Surrogate-model predictions

ML-predicted r2SCAN+rVV10 gives the cubic TiPtSn(100)/tetragonal GeO2(100) interface a work of interfacial separation of 0.83 J/m2.

ML-predicted r2SCAN+rVV10 gives Cmcm ZrSi2(010) on F-43m ScAuSn(110) (remark: this method failed a lab check: work of separation) a work of interfacial separation of 2.44 J/m2.

ML-predicted r2SCAN+rVV10 predicts that P41212 Ti5Si4(001) on Im-3m W(100) has a work of interfacial separation of 5.39 J/m2.

ML-predicted r2SCAN+rVV10 gives the cubic TiRu(100)/cubic ZnFe2O4(100) interface (remark: this method failed a lab check: work of separation) a work of interfacial separation of 4.38 J/m2.